Formula; Theory; Remark; Formation energy [eV/atom]
amorphous SnZnGeWOx (Sn:Zn:Ge:W = 36:22:21:21); ML-r2SCAN+rVV10; a learned potential made the glass; -1.83
amorphous Ba–Te–Se (24 at.% Ba, 56 at.% Te and 20 at.% Se); ML-r2SCAN+rVV10; a learned potential made the glass; -0.63
amorphous Ge–Se–S (30 at.% Ge, 11 at.% Se and 59 at.% S); ML-r2SCAN+rVV10; a learned potential made the glass; -0.23
amorphous Ge–Te–S (25 at.% Ge, 30 at.% Te and 45 at.% S); ML-r2SCAN+rVV10; a learned potential made the glass; -0.15
Co–Fe–Nb–Ni glass (79 at.% Co, 9 at.% Fe, 6 at.% Nb and 6 at.% Ni); ML-r²SCAN; a learned potential made the glass; 0.09
amorphous Zr56Co23Si21 oxide; ML-r2SCAN+rVV10; a learned potential made the glass; -3.19
amorphous In-Sn-O (cation ratio In:Sn = 63:37); ML-r2SCAN+rVV10; a learned potential made the glass; -1.77
amorphous Sr-Si-O-N (cation ratio Sr:Si = 67:33, N/(N+O) = 0.22); ML-r2SCAN+rVV10; a learned potential made the glass; -2.74
amorphous K30Te38Se32; ML-r2SCAN+rVV10; a learned potential made the glass; -0.37
amorphous Co–Si–N–H (50 at.% Co, 16 at.% Si, 21 at.% N and 13 at.% H, density 2.571 g/cm³); ML-r2SCAN+rVV10; a learned potential made the glass; 0.06
amorphous TaZrAlBaOx (Ta:Zr:Al:Ba = 72:14:10:4); ML-r2SCAN+rVV10; a learned potential made the glass; -3.15
amorphous Ta3Te65Se32; ML-r2SCAN+rVV10; a learned potential made the glass; 0.06
amorphous yttrium aluminum lanthanum oxide (Y₀.₅₃Al₀.₂₈La₀.₁₉O₁.₅); ML-r2SCAN+rVV10; a learned potential made the glass; -3.66
Pt–Si–B glass (75 at.% Pt, 4 at.% Si and 21 at.% B, density 2.778 g/cm³); ML-r2SCAN+rVV10; a learned potential made the glass; -0.16
amorphous B–C–N (48 at.% B, 33 at.% C and 19 at.% N, density 3.109 g/cm³); ML-r2SCAN+rVV10; a learned potential made the glass; 0.01
amorphous ZnGeInWOx (Zn:Ge:In:W = 40:28:18:14); ML-r2SCAN+rVV10; a learned potential made the glass; -1.81
amorphous HfSiLaAlOx (Hf:Si:La:Al = 50:22:20:8); ML-r2SCAN+rVV10; a learned potential made the glass; -3.54
amorphous lead tungsten tellurium oxide (W/(Pb+W+Te) = 0.13, Te/(Pb+W+Te) = 0.06); ML-r2SCAN+rVV10; a learned potential made the glass; -1.48
amorphous Sn–Ga–Te–S (11 at.% Sn, 10 at.% Ga, 39 at.% Te and 40 at.% S); ML-r2SCAN+rVV10; a learned potential made the glass; -0.22
amorphous Zr–Te–Se (28 at.% Zr, 14 at.% Te and 58 at.% Se); ML-r2SCAN+rVV10; a learned potential made the glass; -0.99
amorphous Si94Sn6 oxide; ML-r2SCAN+rVV10; a learned potential made the glass; -2.87
amorphous aluminum silicon oxide (Si/(Al+Si) = 0.22); ML-r2SCAN+rVV10; a learned potential made the glass; -3.15
Fe–Co–P glass (54 at.% Fe, 27 at.% Co and 19 at.% P); ML-r²SCAN; a learned potential made the glass; -0.11
amorphous Si₀.₇₃₆B₀.₂₆₄:H (28 at.% H, density 1.981 g/cm³); ML-r2SCAN+rVV10; a learned potential made the glass; 0.20
amorphous YMgGaZnOx (Y:Mg:Ga:Zn = 59:23:13:5); ML-r2SCAN+rVV10; a learned potential made the glass; -3.30
amorphous SrTiOx (Sr:Ti = 64:36); ML-r2SCAN+rVV10; a learned potential made the glass; -3.30
amorphous Ga–As–Te (50 at.% Ga, 9 at.% As and 41 at.% Te); ML-r2SCAN+rVV10; a learned potential made the glass; -0.25
amorphous B-Al-O-N (cation ratio B:Al = 61:39, N/(N+O) = 0.4); ML-r2SCAN+rVV10; a learned potential made the glass; -2.04
amorphous Co40Mg27Ba19La14 oxide; ML-r2SCAN+rVV10; a learned potential made the glass; -2.59
amorphous Zn–Te (38 at.% Zn and 62 at.% Te); ML-r2SCAN+rVV10; a learned potential made the glass; -0.30
amorphous Si-Al-O-N (cation ratio Si:Al = 55:45, N/(N+O) = 0.34); ML-r2SCAN+rVV10; a learned potential made the glass; -2.35
amorphous Al3Te43Se54; ML-r2SCAN+rVV10; a learned potential made the glass; 0.04